* amorphous Hf70B19Si11 oxide: ML-r2SCAN (remark: a learned potential made the glass) static dielectric constant 13.9
* a-Ta2O5–SrO–La2O3 (55 mol% Ta2O5, 33.3 mol% SrO, 11.7 mol% La2O3): ML-r2SCAN (remark: a learned potential made the glass) static dielectric constant 17.5
* a-Ta2O5–In2O3–SrO (27.5 mol% Ta2O5, 25.2 mol% In2O3, 47.3 mol% SrO): ML-r2SCAN (remark: a learned potential made the glass) static dielectric constant 15.7
* amorphous Sn51Ge41Si8 oxide: ML-r2SCAN (remark: a learned potential made the glass) static dielectric constant 10.7